Estimated by a model fitted to DFT

Compound & Space group & System & Theory & Remark & Result \\
\hline
α-quartz germania & P3$_{1}$21 & diffusion of interstitial Co, neutral charge state & ML-predicted HSE06 & - & migration barrier 0.38 eV \\
4H-silicon carbide & - & complex formed by Ag replacing Si and Ga replacing C & ML-HSE06 & shallow levels aren't counted & transition level above valence band (+1/0) 0.67 eV \\
orthorhombic disilicon dinitride oxide & Cmc2$_{1}$ & diffusion of interstitial Cr, 3+ charge state & ML-predicted r²SCAN & - & migration barrier 0.72 eV \\
magnesia & - & complex formed by In replacing Mg and a Mg interstitial & ML-predicted HSE06 & - & binding energy (positive if they attract) (In_Mg(0) + Mg_i(0) → In_Mg–Mg_i(0)) 1.02 eV \\